# ML estimates (not simulated directly)

- Al3H13C22N6O14 [C2/c]: ML-r2SCAN meta-GGA isotopically pure average lattice thermal conductivity at 300 K (r2SCAN, BTE) 2.25 W m-1 K-1
- Ag$_2$BeSnSe$_4$ [#82], at 300 K: ML-r2SCAN+rVV10 κ$_L$ (isotopically pure) 0.71 W m-1 K-1